Estimated by a model fitted to DFT

ML-estimated r2SCAN run on Si2N2O, -2 state of the C_N–V_N complex, orthorhombic finished: migration barrier = 4.5 eV
ML-DFT-HSE06 run on HfO2 [Pca21], interstitial H next to interstitial vanadium (V, which isn't a vacancy) finished: binding energy (positive if they attract) (H_i(-1) + vanadium_i(-1) → H_i–vanadium_i(-2)) = 0.35 eV
ML-predicted HSE06 run on α-quartz SiO2, Ge on Si's site next to interstitial C (remark: shallow levels aren't counted) finished: 0/-1 level, VBM-referenced = 5.28 eV
surrogate r²SCAN run on 3C-SiC [F-43m], vacancy-assisted diffusion of substitutional vanadium on C sites, q = +2 finished: migration barrier = 5.38 eV
estimated HSE06 run on alpha-Al2O3 [R-3c], La on Al's site next to Sb on Al's site (remark: shallow levels aren't counted) finished: E_C − ε(+2/0) = 3.5 eV
estimated HSE06 run on ceria (CeO2) [Fm-3m], Be on Ce's site next to Cu on Ce's site finished: complex binding energy, Be_Ce(-1) + Cu_Ce(-1) → Be_Ce–Cu_Ce(-2) = 0.95 eV
ML-predicted HSE06 run on beta-Si3N4, Zr_Si-Li_i complex finished: complex binding energy for total charge -3 = 0.29 eV
ML-predicted HSE06 run on wurtzite AlN, Nb on the Al sublattice next to substitutional O on the N site finished: binding energy of the pair in charge state -2 = 1.56 eV